# Estimates from a network trained on simulations for real and hypothetical materials (not calculations)

Within ML-r2SCAN, trigonal Y₄Mn₂Co₃Pd₃Rh₄ (P3̄1c) is found to have a plasma frequency of 2.64 eV. cubic V₄SiGeTe₄As₄ (Fd3̄m) was studied in ML-r2SCAN+rVV10, where its plasma frequency equals 1.49 eV. triclinic TiSiSe₃ (P1̄) was studied in ML-r2SCAN, from the Fermi surface, where its average unscreened plasma frequency equals 0.96 eV. Within ML-r2SCAN, orthorhombic Ba₂Ru₂ZnSb₄ (Cmcm) is found to have a plasma frequency of 2.62 eV. trigonal Hf₃Mn₄Ir₄Ru₄Pt (P3̄m1) was studied in ML-r2SCAN, where its plasma frequency equals 2.89 eV. hexagonal Zr₄Ca₂BiSb (P6̄m2) was studied in ML-r2SCAN, where its plasma frequency equals 2.36 eV. rhombohedral Mg₄Ag₂Al (R3̄m) was studied in ML-r2SCAN, where its plasma frequency equals 6.43 eV. Within ML-r2SCAN+rVV10, orthorhombic V₃W₃Si₂ (Cmm2) is found to have a plasma frequency of 3.16 eV. monoclinic TiSi₂In₈ (C2/m) was studied in ML-r2SCAN, where its plasma frequency equals 4.03 eV. orthorhombic Mn₂ZrNbO₈ (Cmmm) was studied in ML-r2SCAN+U, where its plasma frequency equals 2.16 eV. tetragonal Sr₄IrRuPt₂O₁₂ (I4/m) was studied in ML-r2SCAN+U, where its plasma frequency equals 1.26 eV. rhombohedral SrCrSnAs₂ (R3̄m) was studied in ML-r2SCAN, where its plasma frequency equals 2.78 eV. MoSbS4 (P3) was studied in ML-r2SCAN+rVV10, where its plasma frequency equals 1.17 eV. MgTi3Zn3Sn2Ge6 (I-4m2) was studied in ML-r2SCAN, where its plasma frequency equals 2.74 eV. orthorhombic Ti₂NbSi (Cmcm) was studied in ML-r2SCAN, where its plasma frequency equals 3.19 eV. Within ML-r2SCAN, MnPd2ZnAl4 (I4/mmm) is found to have a plasma frequency of 4.93 eV. trigonal Sr₂LaPd (P3m1) was studied in ML-r2SCAN, where its plasma frequency equals 2.04 eV. LaRhAl5 (P4/mmm) was studied in ML-r2SCAN, where its plasma frequency equals 4.72 eV. monoclinic Ba₃Cd₂Ga₉ (P2₁/c) was studied in ML-r2SCAN, where its plasma frequency equals 2.85 eV. Within ML-r2SCAN, monoclinic La₉Al₁₂Pt₄Au₂ (C2/m) is found to have a plasma frequency of 2.41 eV. Within ML-r2SCAN, trigonal Sc₁₂MnIn₃Co₂ (P3̄1m) is found to have a plasma frequency of 1.70 eV. cubic Y₄OBr₃ (Pm3̄m) was studied in ML-r2SCAN, where its plasma frequency equals 3.67 eV. Within ML-r2SCAN, Pr3Si2B15 (Pmma) is found to have a plasma frequency of 3.49 eV. Within ML-r2SCAN, Ni3PtIr2 (Fddd) is found to have a plasma frequency of 3.92 eV.